Approximate values: calculated results with some random noise added.

Estimated metastable (2-/3-) thermodynamic transition level below the conduction band edge for the Hf<sub>Zr</sub>–V<sub>Zr</sub> center in monoclinic ZrO<sub>2</sub> (remark: Hf_Zr–v_Zr can rearrange into a lower defect) (approximate HSE): 2.93 eV.
Using approximate r2SCAN+rVV10 with HSE06 band edges, we find that the VBO (CuAlSe<sub>2</sub> − ZrGeTe<sub>4</sub>) for a CuAlSe<sub>2</sub>(110)/ZrGeTe<sub>4</sub>(010) junction is about -0.23 eV.
With exchange and correlation described by approximate HSE, the pairing energy for E<sub>F</sub> at the VBM (isolated defects minus complex) for the Mg<sub>Zn</sub>–Si<sub>Ga</sub> center in indium gallium zinc oxide (InGaZnO<sub>4</sub>) (P2/m, an ordered alloy) is about 0.3 eV.
Here the ideal work of separation (W<sub>sep</sub>) for ZnSiO<sub>3</sub>(110) deposited on AlP(110) is given by approximate r2SCAN+rVV10 as about 0.74 J/m^2.
Here the E<sub>mig</sub> along [0 0 1] for interstitial magnesium diffusion in rutile SnO<sub>2</sub> (+2 charge state) is given by approximate r²SCAN as 0.5 eV.
Modelling interstitial palladium diffusion in bixbyite Sc<sub>2</sub>O<sub>3</sub> (+2 charge state, unpaired electrons: 2) (remark: If the spin changes on the way, to 0 unpaired electrons, the barrier in r2SCAN could be as low as 1.37 eV; If the spin changes on the way, to 0 unpaired electrons, the barrier in HSE06 could be as low as 1.28 eV) with approximate r²SCAN, one finds that the migration energy (E<sub>m</sub>) for three-dimensional transport is about 1.94 eV.
In approximate r²SCAN, the energy barrier for migration within the (0 1 0) plane associated with interstitial hydrogen diffusion in orthorhombic YF<sub>3</sub> (+1 charge state) is about 0.5 eV.
The pairing energy for neutral pair from neutral constituents (isolated defects minus complex) that approximate HSE assigns to Al on Ge's site next to N on O's site in α-quartz GeO2 (P3121) is about 0.95 eV.
With the approximate HSE functional, the pairing energy for neutral pair from neutral constituents (isolated defects minus complex) for the Al<sub>Sn</sub>–Sb<sub>Sn</sub> center in tetragonal rutile SnO<sub>2</sub> works out to 2.8 eV.
Note that the approximate HSE pairing energy for neutral pair from neutral constituents (isolated defects minus complex) for the Te<sub>As</sub>–H<sub>i</sub> center in CuAu-type In<sub>0.5</sub>Ga<sub>0.5</sub>As (an ordered alloy) (remark: the host may rearrange around Te_As–H_i(0)) is 0.40 eV.
[approximate r²SCAN] The energy barrier for migration within the (0 0 1) plane for interstitial calcium diffusion in 4H-SiC (+2 charge state) is about 3.01 eV.
Result for the V<sub>O</sub>–H<sub>i</sub> center in cubic Y<sub>2</sub>O<sub>3</sub> (Ia-3) (remark: the atom fills the vacancy), approximate HSE level, metastable (0/-) thermodynamic transition level below the conduction band edge: 0.6 eV.
Within approximate HSE, the ΔE<sub>seg</sub> (bulk Si → interface) for Cl_i at the Si<sub>0.5</sub>Ge<sub>0.5</sub>/Si(110) heterointerface (1.19×10¹⁴ per cm²) (remark: the alloy is an ordered stand-in) comes to about -0.18 eV.
At the approximate HSE level, the ΔE<sub>seg</sub> (bulk Si → interface) for Br as an interstitial at the interface of Ge on Si(110) (1.59×10¹⁴ per cm²) (remark: another sort of site lies lower) is -0.23 eV.
The approximate r2SCAN (VASP, relaxed) number for the change in electron barrier height (ΔΦ<sub>B</sub>,n) of Al in a void of the film (site 1, with 1 Ti, 2 Ge and 1 Si as neighbours) at a contact of amorphous Ti0.50(Si,Ge)0.50 on Si0.5Ge0.5, sample 11 is about -0.2 eV.
